Approximate values from a learned model for known or invented materials (not calculations).

[ML-r²SCAN] N4 Ti1 W3 (Pm-3m): ωp = 8.55 eV
[ML-r²SCAN] K3NaSrW3O12 (Ia-3): ΔEf = -2.50 eV atom⁻¹